AlP(110) (F-43m) covered by MgSb2O6(100) (P42/mnm) by ML-r²SCAN+rVV10 (remark: this method failed a lab check) -> work of separation 2.12 J/m²
In2Ge2O7(111) (C2/m) covered by Pa(101) (I4/mmm) by ML-r²SCAN+rVV10 (remark: this method failed a lab check) -> work of separation 3.48 J/m²
TbVO4(110) (I41/amd) covered by ZnO(10-10) (P63mc) by ML-r²SCAN+rVV10 (remark: this method failed a lab check) -> work of separation 1.00 J/m²
Pm-3m ScPt3(110) on P42/mnm SnO2(100) by ML-r²SCAN+rVV10 (remark: this method failed a lab check) -> work of separation 2.10 J/m²
SiO2(001) (P43212) covered by Li(110) (Im-3m) by ML-r²SCAN+rVV10 (remark: this method failed a lab check) -> work of separation 2.88 J/m²
B(10-11) (R-3m) covered by Au(100) (Fm-3m) by ML-r²SCAN+rVV10 (remark: this method failed a lab check) -> work of separation 2.96 J/m²
P-4m2 AlInAs2(001) [zincblende (100)] on I4/mmm Sr4As2O(001) by ML-r²SCAN+rVV10 (remark: this method failed a lab check) -> work of separation 1.00 J/m²
Cu2SiS3(010) (Cc) covered by BaSnO3(110) (Pm-3m) by ML-r²SCAN+rVV10 (remark: this method failed a lab check) -> work of separation 1.47 J/m²
R3m InSe(0001) on F-43m BP(110) by ML-r²SCAN+rVV10 (remark: this method failed a lab check) -> work of separation 0.24 J/m²
RbHoS2(10-14) (R-3m) covered by GaP(110) (F-43m), lattice match 2 by ML-r²SCAN+rVV10 (remark: this method failed a lab check) -> work of separation 0.50 J/m²
TaN(100) (Fm-3m) covered by ScPt(110) (Pm-3m), lattice match 2 by ML-r²SCAN+rVV10 (remark: this method failed a lab check) -> work of separation 2.37 J/m²
P-4m2 AlGaAs2(001) [zincblende (100)] on R-3m LiCoO2(0001) by ML-r²SCAN+rVV10 (remark: this method failed a lab check) -> work of separation 1.21 J/m²
NaN3(01-12) (R-3m) covered by La4Ti3O12(10-14) (R-3) by ML-r²SCAN+rVV10 (remark: this method failed a lab check) -> work of separation 0.74 J/m²
CaSO4(100) (Cmcm) covered by CdSe(10-10) (P63mc) by ML-r²SCAN+rVV10 (remark: this method failed a lab check) -> work of separation 0.30 J/m²
HgCdO2(010) (C2/m) covered by Pt(110) (Fm-3m), lattice match 3 by ML-r²SCAN+rVV10 (remark: this method failed a lab check) -> work of separation 1.79 J/m²
ScGe(010) (Cmcm) covered by MnGa(001) (P4/mmm), lattice match 3 by ML-r²SCAN+rVV10 (remark: this method failed a lab check) -> work of separation 2.60 J/m²
Fdd2 Ba3P4(110) on R-3m CuFeO2(01-12) by ML-r²SCAN+rVV10 (remark: this method failed a lab check) -> work of separation 0.91 J/m²
GaSb(110) (F-43m) covered by Nb(100) (Im-3m) by ML-r²SCAN+rVV10 (remark: this method failed a lab check) -> work of separation 2.62 J/m²
MoTe2(0001) (P63/mmc) covered by Si2N2O(010) (Cmc21) by ML-r²SCAN+rVV10 (remark: this method failed a lab check) -> work of separation 0.40 J/m²
TlBiTe2(10-14) (R-3m) covered by WS2(0001) (P63/mmc) by ML-r²SCAN+rVV10 (remark: this method failed a lab check) -> work of separation 0.31 J/m²
KAgO(101) (I4/mmm) covered by TaN(11-20) (P-62m), lattice match 2 by ML-r²SCAN+rVV10 (remark: this method failed a lab check) -> work of separation 0.72 J/m²
Ru(0001) (P63/mmc) covered by FeNi(101) (P4/mmm) by ML-r²SCAN+rVV10 (remark: this method failed a lab check) -> work of separation 5.19 J/m²
BiPO4(10-10) (P3121) covered by RbLuO2(0001) (R-3m) by ML-r²SCAN+rVV10 (remark: this method failed a lab check) -> work of separation 0.66 J/m²
AlSb(111)B (F-43m) covered by SrGa4(101) (I4/mmm), lattice match 3 by ML-r²SCAN+rVV10 (remark: this method failed a lab check) -> work of separation 1.59 J/m²